# Surrogate-model predictions for possibly hypothetical materials (not first-principles results)

La₃Mg₃Ga₄Te₆Se₂ [#38]; ML-r²SCAN+rVV10; bulk modulus 50 GPa